Predictions of a model fitted to DFT for materials that may not exist:

We ran ML-r2SCAN meta-GGA on the neutral N vacancy in anti-bixbyite Be₃N₂ (N-rich) and found that its defect formation energy is 6.0 eV.